Machine-learning estimates, not calculations

We ran surrogate HSE06 on Bi on Si's site next to interstitial Cu in diamond cubic Si (Fd-3m) (remark: shallow levels aren't counted) and found that its charge-state transition level (+2/+1) referenced to the VBM is 0.62 eV. We ran ML-estimated HSE06 on Si replacing As neighboring Na replacing Ga (Si(As)–Na(Ga)) in As1 Ga1 (remark: shallow levels aren't counted) and found that its charge-state transition level (0/-1) referenced to the VBM is 0.21 eV. When Se replacing O neighboring Al replacing Si (Se(O)–Al(Si)) in α-quartz SiO2 (No. 154) is calculated with ML-HSE06 (remark: shallow levels aren't counted), the charge-state transition level (+1/0) referenced to the VBM is 2.07 eV. We ran ML-predicted HSE06 on interstitial C next to interstitial Cr in beta-Si3N4 (P63/m) (remark: shallow levels aren't counted) and found that its charge-state transition level (-1/-2) referenced to the VBM is 4.85 eV. We ran surrogate HSE06 on Zr replacing Si neighboring F replacing O (Zr(Si)–F(O)) in zircon-type HfSiO4 (remark: shallow levels aren't counted) and found that its charge-state transition level (+1/-1) referenced to the VBM is 5.34 eV. We ran ML-predicted HSE06 on Ge replacing Si neighboring Ag replacing C (Ge(Si)–Ag(C)) in 4H-SiC (No. 186) (remark: shallow levels aren't counted) and found that its charge-state transition level (-2/-3) referenced to the VBM is 2.72 eV. When the O self-interstitial neighboring a Cu interstitial defect (O(i)–Cu(i)) in ceria (CeO2) is calculated with ML-estimated HSE06 (remark: shallow levels aren't counted), the charge-state transition level (+1/-1) referenced to the VBM is 2.2 eV. We ran ML-HSE06 on Mg on Ga's site next to interstitial C in wurtzite GaN (P63mc) (remark: shallow levels aren't counted) and found that its charge-state transition level (0/-1) referenced to the VBM is 2.41 eV.